Surrogate-model predictions

Formula	Method	Remark	Result
P63/mcm Sc5Si3(0001) on I4/mmm MoSi2(110)	ML-predicted r2SCAN+rVV10	-	work per unit area to separate the interface into two free surfaces 2.98 J m-2
hexagonal VP(101̄0)/L12 HfIr₃(100)	ML-predicted r2SCAN+rVV10	-	work per unit area to separate the interface into two free surfaces 4.61 J m-2
Fm-3m NbC(100) on Im-3m Na(100)	ML-predicted r2SCAN+rVV10	-	work per unit area to separate the interface into two free surfaces 0.76 J m-2
cubic LiBr(100)/cubic Mg₂Sn(110)	ML-predicted r2SCAN+rVV10	-	work per unit area to separate the interface into two free surfaces 0.34 J m-2
A15 Nb₃Au(100)/B2 TiTc(111)	ML-predicted r2SCAN+rVV10	-	work per unit area to separate the interface into two free surfaces 5.21 J m-2
cubic YB₁₂(110)/cubic Ag₂O(110)	ML-predicted r2SCAN+rVV10	this method failed a lab check: work of separation	work per unit area to separate the interface into two free surfaces 2.52 J m-2
C2/m TaAs2(10-1) on Fd-3m LaMg2(100)	ML-predicted r2SCAN+rVV10	-	work per unit area to separate the interface into two free surfaces 2.34 J m-2
cubic ScSb(100)/cubic YB₆(111)	ML-predicted r2SCAN+rVV10	-	work per unit area to separate the interface into two free surfaces 1.08 J m-2
λ-LaBO₃(101)/cubic antiperovskite K₃AuO(100)	ML-predicted r2SCAN+rVV10	-	work per unit area to separate the interface into two free surfaces 0.64 J m-2
rhombohedral InSe(0001)/rhombohedral NiCl₂(0001)	ML-predicted r2SCAN+rVV10	-	work per unit area to separate the interface into two free surfaces 0.22 J m-2
α-Po(100)/rhombohedral Ni₃C(011̄2)	ML-predicted r2SCAN+rVV10	-	work per unit area to separate the interface into two free surfaces 2.33 J m-2
monoclinic TaSb₂(001)/α-SrUO₄(011̄2)	ML-predicted r2SCAN+rVV10	this method failed a lab check: work of separation	work per unit area to separate the interface into two free surfaces 2.53 J m-2
hexagonal LaZn₅(0001)/rhombohedral Ni₃C(101̄4)	ML-predicted r2SCAN+rVV10	-	work per unit area to separate the interface into two free surfaces 3.88 J m-2
fcc Pd(100)/tetragonal BaZrN₂(001)	ML-predicted r2SCAN+rVV10	this method failed a lab check: work of separation	work per unit area to separate the interface into two free surfaces 1.79 J m-2
antiperovskite K₃OI(110)/cubic Cs₂SnCl₆(110)	ML-predicted r2SCAN+rVV10	-	work per unit area to separate the interface into two free surfaces 0.28 J m-2
face-centered cubic Ag(111)/tetragonal Hf₂Ge(112)	ML-predicted r2SCAN+rVV10	-	work per unit area to separate the interface into two free surfaces 2.46 J m-2
B2 VTc(111)/tetragonal CuAl₂(101)	ML-predicted r2SCAN+rVV10	-	work per unit area to separate the interface into two free surfaces 4.45 J m-2
monoclinic Y₂GeO₅(201̄)/monoclinic Nb₂O₅(001)	ML-predicted r2SCAN+rVV10	-	work per unit area to separate the interface into two free surfaces 1.56 J m-2
bcc Mo(110)/orthorhombic TiSi(001)	ML-predicted r2SCAN+rVV10	-	work per unit area to separate the interface into two free surfaces 3.95 J m-2
La-terminated X1 oxyorthosilicate-type La₂SiO₅(010) covered by AgMg(110)	ML-predicted r2SCAN+rVV10	this method failed a lab check: a work of adhesion's change between two substrates	reversible work per unit area to separate the interface into two free surfaces 0.89 J m-2
hexagonal NbB₂(101̄1)/hexagonal Re(0001)	ML-predicted r2SCAN+rVV10	-	work per unit area to separate the interface into two free surfaces 4.11 J m-2
fcc Rh(100)/cubic MgAu(111)	ML-predicted r2SCAN+rVV10	-	work per unit area to separate the interface into two free surfaces 3.23 J m-2
cubic FeSi(100)/orthorhombic Te₂SO₇(010)	ML-predicted r2SCAN+rVV10	-	work per unit area to separate the interface into two free surfaces 0.71 J m-2
I41md TaAs(001) on Im-3m V(110)	ML-predicted r2SCAN+rVV10	-	work per unit area to separate the interface into two free surfaces 5.02 J m-2